{"formula": "UMnZnCu", "sg": "P1", "case": "(201) surface", "xc": "ML-r2SCAN", "adsorption energy of CH3 by r2SCAN [eV]": 0.13}
{"formula": "monoclinic PdSiAs", "sg": "P21/c, monoclinic", "case": "(100)-oriented surface", "xc": "ML-RPBE", "adsorption energy of N by RPBE [eV]": 0.80}
{"formula": "orthorhombic Fe2Pd6Sb", "sg": "Fmmm, orthorhombic", "case": "(001)-oriented surface", "xc": "ML-RPBE", "adsorption energy of N by RPBE [eV]": 1.05}
{"formula": "cubic Ti6InSb", "sg": "Pm-3, cubic", "case": "(100)-oriented surface", "xc": "ML-r2SCAN", "adsorption energy of F by r2SCAN [eV]": -2.93}
{"formula": "monoclinic La4Al14PtAu8", "sg": "C2, monoclinic", "case": "(001)-oriented surface", "xc": "ML-BEEF-vdW, on RPBE's structures", "adsorption energy of H by BEEF-vdW [eV]": -0.33}
{"formula": "monoclinic HfTi5N5", "sg": "C2/m, monoclinic", "case": "(010)-oriented surface", "xc": "an ML model of the study of adsorption in HSE06 (starting from r2SCAN's structures)", "adsorption energy of CO by HSE06 [eV]": -2.99}
{"formula": "rhombohedral AlTiN2", "sg": "R-3m, rhombohedral", "case": "(10-14)-oriented surface", "xc": "ML-r2SCAN", "adsorption energy of O by r2SCAN [eV]": -0.80}
{"formula": "cubic ThMn3", "sg": "Fm-3m, cubic", "case": "(110)-oriented surface", "xc": "an ML model of the study of adsorption in HSE06 (starting from r2SCAN's structures)", "adsorption energy of O by HSE06 [eV]": -2.42}